Within ML-r2SCAN, the Pd3Pb–β-Ga2O3(100) interface is found to have an energy per unit interface area of 1.42 J/m^2.